PbSnO3/BiGa0.25Sc0.75O3 on Ba0.5Ca0.5Hf0.75Ge0.25O3(001) by an ML model of a dielectric-dependent hybrid + SOC (remark: this method failed a lab check) -> hole barrier from the first layer into the second -0.30 eV
NaTaO3/SrTiO3 on CaTiO3(001) by an ML model of a dielectric-dependent hybrid + SOC (remark: this method failed a lab check) -> hole barrier from the first layer into the second -0.66 eV
PbHfO3/LaGaO3 on BaHf0.75Ge0.25O3(001) by an ML model of a dielectric-dependent hybrid + SOC (remark: this method failed a lab check) -> hole barrier from the first layer into the second 0.70 eV
interface of β-AlGaO<sub>3</sub> with β-AlIn<sub>0.5</sub>Ga<sub>0.5</sub>O<sub>3</sub>, pseudomorphic on β-Al<sub>1.25</sub>In<sub>0.5</sub>Ga<sub>0.25</sub>O<sub>3</sub>(−201) by an ML model of a dielectric-dependent hybrid + SOC (remark: this method failed a lab check) -> hole barrier from the first layer into the second -0.36 eV
CaZrO3/Ba0.5Sr0.5HfO3 on SrHf0.25Ti0.75O3(001) by an ML model of a dielectric-dependent hybrid + SOC (remark: this method failed a lab check) -> hole barrier from the first layer into the second 0.00 eV
interface of LaAl<sub>0.75</sub>Sc<sub>0.25</sub>O<sub>3</sub> with KTa<sub>0.75</sub>Nb<sub>0.25</sub>O<sub>3</sub>, pseudomorphic on PbZr<sub>0.5</sub>Sn<sub>0.5</sub>O<sub>3</sub>(001) by an ML model of a dielectric-dependent hybrid + SOC (remark: this method failed a lab check) -> hole barrier from the first layer into the second -0.07 eV
interface of BaTiO<sub>3</sub> with YAlO<sub>3</sub>, pseudomorphic on Ba<sub>0.5</sub>Pb<sub>0.5</sub>Zr<sub>0.5</sub>Ge<sub>0.5</sub>O<sub>3</sub>(001) by an ML model of a dielectric-dependent hybrid + SOC (remark: this method failed a lab check) -> hole barrier from the first layer into the second 0.43 eV
interface of Y<sub>0.5</sub>Bi<sub>0.5</sub>Sc<sub>0.75</sub>Lu<sub>0.25</sub>O<sub>3</sub> with AgTa<sub>0.25</sub>Sb<sub>0.75</sub>O<sub>3</sub>, pseudomorphic on Ba<sub>0.5</sub>Pb<sub>0.5</sub>Zr<sub>0.5</sub>Ge<sub>0.5</sub>O<sub>3</sub>(001) by an ML model of a dielectric-dependent hybrid + SOC (remark: this method failed a lab check) -> hole barrier from the first layer into the second 0.52 eV
interface of BiSc$_{0.75}$Al$_{0.25}$O$_3$ with Bi$_{0.5}$La$_{0.5}$InO$_3$, (001) orientation, at the in-plane lattice constant of NdScO$_3$ by an ML model of a dielectric-dependent hybrid + SOC (remark: this method failed a lab check) -> hole barrier from the first layer into the second 0.06 eV
interface of Ba<sub>0.5</sub>Pb<sub>0.5</sub>TiO<sub>3</sub> with CaSnO<sub>3</sub>, pseudomorphic on PrScO<sub>3</sub>(001) by an ML model of a dielectric-dependent hybrid + SOC (remark: this method failed a lab check) -> hole barrier from the first layer into the second 1.58 eV
interface of AgTaO<sub>3</sub> with Ba<sub>0.5</sub>Ca<sub>0.5</sub>TiO<sub>3</sub>, pseudomorphic on LaAl<sub>0.5</sub>Sc<sub>0.5</sub>O<sub>3</sub>(001) by an ML model of a dielectric-dependent hybrid + SOC (remark: this method failed a lab check) -> hole barrier from the first layer into the second 0.41 eV
interface of PbHf<sub>0.5</sub>Ge<sub>0.5</sub>O<sub>3</sub> with PbZr<sub>0.75</sub>Sn<sub>0.25</sub>O<sub>3</sub>, pseudomorphic on NdGaO<sub>3</sub>(001) by an ML model of a dielectric-dependent hybrid + SOC (remark: this method failed a lab check) -> hole barrier from the first layer into the second 0.00 eV
Ba0.5Sr0.5HfO3/YLuO3 on BaTiO3(001) by an ML model of a dielectric-dependent hybrid + SOC (remark: this method failed a lab check) -> hole barrier from the first layer into the second -0.88 eV
interface of Ca<sub>0.5</sub>Pb<sub>0.5</sub>ZrO<sub>3</sub> with NaTaO<sub>3</sub>, pseudomorphic on Sr<sub>0.5</sub>Ca<sub>0.5</sub>Zr<sub>0.75</sub>Ti<sub>0.25</sub>O<sub>3</sub>(001) by an ML model of a dielectric-dependent hybrid + SOC (remark: this method failed a lab check) -> hole barrier from the first layer into the second 1.10 eV
β-Al2O3/β-Al0.5In0.5GaO3 on β-Ga2O3(001) by an ML model of a dielectric-dependent hybrid + SOC (remark: this method failed a lab check) -> hole barrier from the first layer into the second -0.55 eV
interface of PbSn<sub>0.75</sub>Ti<sub>0.25</sub>O<sub>3</sub> with Sr<sub>0.5</sub>Pb<sub>0.5</sub>Hf<sub>0.75</sub>Sn<sub>0.25</sub>O<sub>3</sub>, pseudomorphic on SrTiO<sub>3</sub>(001) by an ML model of a dielectric-dependent hybrid + SOC (remark: this method failed a lab check) -> hole barrier from the first layer into the second -0.06 eV